Estimated by a model fitted to DFT

Q: What does ML-estimated r2SCAN+rVV10 give for Li(110) on YF3(010) (β-YF3 structure) (remark: this method failed a lab check: a work of adhesion's change between two substrates)?
A: The reversible work per unit area to separate the interface into two free surfaces is 0.72 J/m².

Q: What does ML-estimated r2SCAN+rVV10 give for cubic HfRu (110) grown on monoclinic Lu₂WO₆ (001) (remark: this method failed a lab check: work of separation)?
A: The work per unit area to separate the interface into two free surfaces is 2.5 J/m².

Q: What does ML-estimated r2SCAN+rVV10 give for Pm-3m YbHg(100) on Pm-3m Ni3Ge(111)?
A: The work per unit area to separate the interface into two free surfaces is 2.97 J/m².

Task: estimate the ML-estimated r2SCAN+rVV10 result for hexagonal VP (10-10) grown on hexagonal Dy (10-11).
Answer: work per unit area to separate the interface into two free surfaces 3.08 J/m²

Task: estimate the ML-estimated r2SCAN+rVV10 result for cubic K₂PtCl₆ (100) grown on cubic SrSe (100).
Answer: work per unit area to separate the interface into two free surfaces 0.25 J/m²

Task: estimate the ML-estimated r2SCAN+rVV10 result for NaCl-type ThP (100) grown on orthorhombic SrH₂ (011) (remark: this method failed a lab check: work of separation).
Answer: work per unit area to separate the interface into two free surfaces 1.01 J/m²

Task: estimate the ML-estimated r2SCAN+rVV10 result for rock-salt NbN (100) grown on trigonal Sc₂C (0001).
Answer: work per unit area to separate the interface into two free surfaces 2.53 J/m²

Task: estimate the ML-estimated r2SCAN+rVV10 result for P-3m1 Sm2O2Se(01-11) on F-43m AlAs(110).
Answer: work per unit area to separate the interface into two free surfaces 0.87 J/m²

Task: estimate the ML-estimated r2SCAN+rVV10 result for Ag(111) on Sr-ended SrVO3(001) (cubic perovskite structure) (remark: this method has passed no lab check, and failed one on pairs that react).
Answer: reversible work per unit area to separate the interface into two free surfaces 0.88 J/m²

Q: What does ML-estimated r2SCAN+rVV10 give for TiSi₂ (021) [Cmcm] grown on bixbyite Dy₂O₃ (110) (remark: this method failed a lab check: work of separation)?
A: The work per unit area to separate the interface into two free surfaces is 1.38 J/m².

Task: estimate the ML-estimated r2SCAN+rVV10 result for AgMg (110) bonded to MgGa₂O₄ (001) (remark: this method failed a lab check: a work of adhesion's change between two substrates).
Answer: reversible work per unit area to separate the interface into two free surfaces 0.8 J/m²

Q: What does ML-estimated r2SCAN+rVV10 give for orthorhombic SrSn (010) grown on tetragonal NbPd₃ (112)?
A: The work per unit area to separate the interface into two free surfaces is 1.76 J/m².

Task: estimate the ML-estimated r2SCAN+rVV10 result for defect chalcopyrite ZnAl₂Se₄ (100) grown on orthorhombic Bi₂GeO₅ (100).
Answer: work per unit area to separate the interface into two free surfaces 1 J/m²

Task: estimate the ML-estimated r2SCAN+rVV10 result for orthorhombic LaInO₃ (110) grown on orthorhombic ZnGeN₂ (010).
Answer: work per unit area to separate the interface into two free surfaces 1.92 J/m²

Q: What does ML-estimated r2SCAN+rVV10 give for cubic YB₆ (111) grown on hexagonal La (0001)?
A: The work per unit area to separate the interface into two free surfaces is 2.16 J/m².

Q: What does ML-estimated r2SCAN+rVV10 give for γ-Ni (100) grown on MAX-phase Ti₂GaN (0001)?
A: The work per unit area to separate the interface into two free surfaces is 5.61 J/m².

Task: estimate the ML-estimated r2SCAN+rVV10 result for Pnma Ru2Si(100) on F-43m BN(110) (remark: this method failed a lab check: work of separation).
Answer: work per unit area to separate the interface into two free surfaces 2.78 J/m²

Task: estimate the ML-estimated r2SCAN+rVV10 result for hexagonal MoN (11-20) grown on CuAu-type NbIr (101).
Answer: work per unit area to separate the interface into two free surfaces 4.12 J/m²

Task: estimate the ML-estimated r2SCAN+rVV10 result for trigonal Sb₂Te (0001) grown on trigonal Ni₂In₃ (01-11).
Answer: work per unit area to separate the interface into two free surfaces 0.93 J/m²

Q: What does ML-estimated r2SCAN+rVV10 give for anti-ThCr2Si2-type Gd₂BiO₂ (001) grown on monoclinic Ta₆S (001)?
A: The work per unit area to separate the interface into two free surfaces is 3.09 J/m².

Task: estimate the ML-estimated r2SCAN+rVV10 result for orthorhombic perovskite BaTiO₃ (010) grown on half-Heusler YPtSb (110).
Answer: work per unit area to separate the interface into two free surfaces 1.4 J/m²

Q: What does ML-estimated r2SCAN+rVV10 give for monoclinic ZrS₃ (001) grown on B3 AlSb (110)?
A: The work per unit area to separate the interface into two free surfaces is 0.4 J/m².

Task: estimate the ML-estimated r2SCAN+rVV10 result for cubic Ir (110) grown on pyrochlore-type La₂Zr₂O₇ (110) (remark: this method failed a lab check: work of separation).
Answer: work per unit area to separate the interface into two free surfaces 1.54 J/m²

Q: What does ML-estimated r2SCAN+rVV10 give for orthorhombic Nb₂B₃ (111) grown on γ-Ni (111)?
A: The work per unit area to separate the interface into two free surfaces is 3.91 J/m².

Task: estimate the ML-estimated r2SCAN+rVV10 result for β-Co (111) grown on cubic YPt₃ (100).
Answer: work per unit area to separate the interface into two free surfaces 3.95 J/m²

Task: estimate the ML-estimated r2SCAN+rVV10 result for Fm-3m CaF2(110) on R-3m KErTe2(10-14).
Answer: work per unit area to separate the interface into two free surfaces 0.53 J/m²

Task: estimate the ML-estimated r2SCAN+rVV10 result for trigonal Ni₂In₃ (10-10) grown on tetragonal GeO₂ (101) (remark: this method failed a lab check: work of separation).
Answer: work per unit area to separate the interface into two free surfaces 1.46 J/m²

Q: What does ML-estimated r2SCAN+rVV10 give for I4/mmm HfH2(101) on R-3c Zr3O(10-11)?
A: The work per unit area to separate the interface into two free surfaces is 2.58 J/m².

Task: estimate the ML-estimated r2SCAN+rVV10 result for face-centered cubic Au (110) grown on cubic PtP₂ (110) (remark: this method failed a lab check: work of separation).
Answer: work per unit area to separate the interface into two free surfaces 2.57 J/m²

Q: What does ML-estimated r2SCAN+rVV10 give for monoclinic TaSe₃ (10-1) grown on trigonal SrZn₂P₂ (0001) (remark: this method failed a lab check: work of separation)?
A: The work per unit area to separate the interface into two free surfaces is 0.37 J/m².

Q: What does ML-estimated r2SCAN+rVV10 give for hexagonal CuS (0001) grown on orthorhombic ZrSi (001)?
A: The work per unit area to separate the interface into two free surfaces is 2.14 J/m².

Q: What does ML-estimated r2SCAN+rVV10 give for P4/mmm NbIr(101) on Fm-3m LiF(100) (remark: this method failed a lab check: work of separation)?
A: The work per unit area to separate the interface into two free surfaces is 0.84 J/m².